Estimates for ideal, clean interfaces

tetragonal CaMoO4(112) with a body-centered tetragonal In(001) overlayer was studied in estimated r2SCAN+rVV10 (remark: this method failed a lab check: work of separation), where its work of separation equals 0.4 J/m².
Within estimated r2SCAN+rVV10, hexagonal Co(10-10) with a β-Mo2N(100) overlayer is found to have a work of separation of 3.6 J/m².
Within estimated r2SCAN+rVV10, cubic Rb2Se(111) with a cubic BaF2(111) overlayer is found to have a work of separation of 0.2 J/m².
Within estimated r2SCAN+rVV10, cubic AlP(110) with a tetragonal TiAlN2(001) [rock salt (100)] overlayer (remark: this method failed a lab check: work of separation) is found to have a work of separation of 1.1 J/m².
Within estimated r2SCAN+rVV10, orthorhombic YGe3(001) with an orthorhombic Ru4Si3(001) overlayer is found to have a work of separation of 2.8 J/m².
Within estimated r2SCAN+rVV10, rhombohedral LaCuO3(10-14) with a hexagonal Mg(10-10) overlayer is found to have a work of separation of 5.3 J/m².
trigonal ZrTe2(0001) with a cubic YMg(111) overlayer was studied in estimated r2SCAN+rVV10, where its work of separation equals 1.6 J/m².
SiO2(001) [P4_12_12] with a rhombohedral MgCN2(01-12) overlayer was studied in estimated r2SCAN+rVV10, where its work of separation equals 1 J/m².